yttrium silver telluride Y2AgTe [No. 63], (0 1 0) surface | ML-r2SCAN | workfunction 3.49 eV
single-layer BiOBr/Ta2Se interface | ML-r2SCAN+rVV10 | unrelaxed interfacial cleavage energy 0.27 J m-2
As32Ge31Se27S10 glass | ML-r2SCAN (remark: a learned potential made the glass) | dielectric constant κ (static) 14.4
Rb2TeS4 [C2/m] | ML-HSE06 | estimated VBM–CBM gap 2.21 eV
CdS0.9375Te0.0625/In0.3125Al0.5625Ga0.125P0.625Sb0.375 on In0.625Al0.375As(001) | ML-HSE06 with spin–orbit coupling (remark: this method failed a lab check) | electron barrier from CdS0.9375Te0.0625 into In0.3125Al0.5625Ga0.125P0.625Sb0.375 0.82 eV
Pd3In [Pm-3m] | ML-r2SCAN | bulk modulus B0 158 GPa
Ag2CuMnF8 [I-4m2] | ML-r2SCAN+U | formation enthalpy -1.93 eV atom⁻¹
copper cobalt tin sulfide Cu2CoSnS4 [No. 82] | ML-r2SCAN+rVV10 | modulus of rigidity 32.2 GPa
titanium gold aluminum silicide TiAuAl4Si2 [No. 166], (11-26) surface | ML-r2SCAN | surface energy per unit area 1.20 J m-2
single-layer ZrNCl/VSe2 interface | ML-r2SCAN+rVV10 with HSE06 band edges (remark: this method failed a lab check) | n-type Schottky barrier height 0.60 eV
Nd4Zn3Al intermetallic [No. 166] | ML-r2SCAN | modulus of rigidity 30.2 GPa
copper vanadium oxide Cu4VO4 [No. 119] | ML-GW (G0W0 from HSE06) | estimated VBM–CBM gap 1.30 eV
junction between ZnTe and In0.4375Al0.5625As0.875Sb0.125, pseudomorphic on GaSb(001) | ML-HSE06 with spin–orbit coupling (remark: this method failed a lab check) | hole barrier from ZnTe into In0.4375Al0.5625As0.875Sb0.125 -0.08 eV
CsRb3Cu2Bi2 [P1] | ML-r2SCAN+rVV10 | formation enthalpy -0.30 eV atom⁻¹
indium ruthenium oxide In4Ru4O13 [No. 216], neutral missing oxygen atom (v_{O}), O-rich | ML-r2SCAN | formation energy 2.97 eV
AlTaO4 [C2/m] | ML-r2SCAN | direction-averaged coefficient of linear thermal expansion (CLTE) at 300 K 2.9 ×10⁻⁶ K⁻¹
Al2O3-SnO2-Y2O3-B2O3 glass (molar ratio 35.5:55.1:5.1:4.3) | ML-r2SCAN with HSE06's shift (remark: a learned potential made the glass; this method failed a lab check) | estimated Eg (Tauc) 3.57 eV
holmium copper gadolinium oxide Ho2CuGd8O16 [No. 55] | ML-r2SCAN+U | formation enthalpy -3.59 eV atom⁻¹
magnesium indium antimonide Mg6In2Sb [No. 164], (01-12) surface | ML-r2SCAN | surface energy per unit area 0.56 J m-2
amorphous Co34Fe32P34 | ML-r2SCAN (remark: a learned potential made the glass) | formation energy -0.23 eV atom⁻¹
Pnma NaMgF3(010) on P63mc ZnO(10-10) | ML-r2SCAN+rVV10 with HSE06 band edges | hole barrier from NaMgF3 into ZnO -3.31 eV
bilayer YOCl | ML-r2SCAN+rVV10 (remark: this method failed a lab check) | work of separation W_sep 0.266 J m-2
BaNa2GeSe3S [No. 8] | ML-r2SCAN+rVV10 | electron effective mass 0.51 mₑ
tetragonal AgInSe2(110) deposited on tetragonal Bi2O2Se(101) | ML-r2SCAN+rVV10 with HSE06 band edges | hole barrier from AgInSe2 into Bi2O2Se 0.37 eV